Properties predicted by machine learning:

| compound | space group | method | remark | result |
|---|---|---|---|---|
| In(001) contact on TiS3(001) | - | ML-r²SCAN+rVV10 with HSE06 band edges | this method failed a lab check | barrier height ΦBn 0.3 eV |
| La8Sc3Pd9Pt | P4/mmm, tetragonal | ML-r2SCAN | - | plasma frequency 3.9 eV |